ML-hybrid DFT (HSE06) gives Rb2KTlCl6 (space group P2_1/c, #14) an estimated lowest direct bandgap including spin-orbit interaction of 3.97 eV.
ML-hybrid DFT (HSE06) predicts that EuThGeBrCl7 (space group P-421m) has an estimated lowest direct bandgap including spin-orbit interaction of 2.81 eV.
ML-r2SCAN+rVV10 gives C28H22F2Ir4O8Re2 (space group P-1) an estimated lowest direct bandgap including spin-orbit interaction of 1.97 eV.
ML-hybrid DFT (HSE06) predicts that Mn2TeCl2 (space group P6_3/mmc, #194) has an estimated lowest direct bandgap including spin-orbit interaction of 2.25 eV.